Estimated by a model fitted to DFT

| Formula | Symmetry | Case | Theory | Migration barrier [eV] |
|---|---|---|---|---|
| 4H-silicon carbide | P63mc | cobalt–vacancy pair moving on the carbon sublattice, +3 charge state | ML-estimated DFT (r2SCAN) | 5.55 |